Neural-network predictions.

crystal, space group, theory, static dielectric constant
C16H11Cl4CsO6, P-1, ML-r2SCAN+rVV10 and HSE06, 4.05
Na₂AlSn(PO₄)₃, #9, ML-PBE0, 7.7